Machine-learning estimates for materials that may not exist (not simulated directly).

compound; space group; system; method; energy to exchange two nearby atoms [eV]
YPuIn10Ir; Pmmn, orthorhombic; In–Ir exchange defect, charge: 0; ML-r2SCAN; 1.72
LiZrS2; R-3m; Zr and S on each other's sites, charge: 0; ML-r2SCAN; 7.17
Ca3Sc2O6; I4/mmm, tetragonal; Sc–Ca exchange defect, charge: 0; ML-r2SCAN; 0.90
As2CaWO6; P2_1/c, monoclinic; Ca–As exchange defect, charge: 0; ML-r2SCAN; 1.87
HfAl4; I4/mmm, tetragonal; Al–Hf exchange defect, charge: 0; ML-r2SCAN; 1.67
Ba2BiFeS5; Pnma; Ba and Bi on each other's sites, charge: 0; ML-r2SCAN+rVV10; 1.41
germanium selenide; Pnma, orthorhombic; Ge–Se exchange defect, charge: 0; ML-r2SCAN+rVV10; 2.50
Sc3Zn8Ni7Bi4Pt6; I-4m2, tetragonal; Ni–Pt exchange defect, charge: 0; ML-r2SCAN; -0.11
Mn3Ge; Pm-3m; Mn and Ge on each other's sites, charge: 0; ML-r2SCAN; 1.42
Eu3WO6(BO3); P6_3, hexagonal; B–Eu exchange defect, charge: 0; ML-r2SCAN; 4.13
HfZnP; Pnma, orthorhombic; Zn–Hf exchange defect, charge: 0; ML-r2SCAN; 2.30
Fe3Ga4; C2/m, monoclinic; Ga–Fe exchange defect, charge: 0; ML-r2SCAN; 1.13
TiRhAu; Pnma, orthorhombic; Rh–Ti exchange defect, charge: 0; ML-r2SCAN; 1.31
Gd2GeO5; C2/c, monoclinic; Gd–Ge exchange defect, charge: 0; ML-r2SCAN; 3.72
SiNi2Al2; I4/mmm, tetragonal; Ni–Si exchange defect, charge: 0; ML-r2SCAN; 1.75
CaCu2O4; I41/a; Ca and Cu on each other's sites, charge: 0; ML-r2SCAN; 4.20
BeCr2Se4; Fd-3m, cubic; Cr–Be exchange defect, charge: 0; ML-r2SCAN; 2.01
Mn10Al6Cu3Ag; P-3m1, trigonal; Al–Mn exchange defect, charge: 0; ML-r2SCAN; -0.12
cubic CaAuBi; -; Bi–Au exchange defect, charge: 0; ML-r2SCAN; 3.23
TiMnPt2; P4/mmm; Pt and Ti on each other's sites, charge: 0; ML-r2SCAN; 1.51
CaB4S7; Pmn2_1, orthorhombic; B–S exchange defect, charge: 0; ML-r2SCAN+rVV10; 4.14
NaV3Ag9H2S15; Cc, monoclinic; S–V exchange defect, charge: 0; ML-r2SCAN+rVV10; 2.51
Cu16Ni2Sn3Rh3; Amm2, orthorhombic; Rh–Sn exchange defect, charge: 0; ML-r2SCAN; 0.77
La4AuTeSe2; P2/m, monoclinic; Au–La exchange defect, charge: 0; ML-r2SCAN+rVV10; 3.87
Sr4IrO6; R-3c, rhombohedral; Sr–Ir exchange defect, charge: 0; ML-r2SCAN; 3.52
BaTiV2O8; P-3m1; Ti and V on each other's sites, charge: 0; ML-r2SCAN; 1.78
Os3Se3S2O; I4_1/acd, tetragonal; Se–S exchange defect, charge: 0; ML-r2SCAN; 0.12
Pd5ZnSe; P4/mmm, tetragonal; Pd–Zn exchange defect, charge: 0; ML-r2SCAN; 1.45
Sc5Ge3B; P6_3/mcm, hexagonal; B–Ge exchange defect, charge: 0; ML-r2SCAN; 1.84
V3Mn3Si2; R32, rhombohedral; Mn–Si exchange defect, charge: 0; ML-r2SCAN; 1.33
Sb4GeSe3; I4/mmm, tetragonal; Ge–Sb exchange defect, charge: 0; ML-r2SCAN; -0.04
Mg2NbN3; P42/mnm; Mg and Nb on each other's sites, charge: 0; ML-r2SCAN; 2.02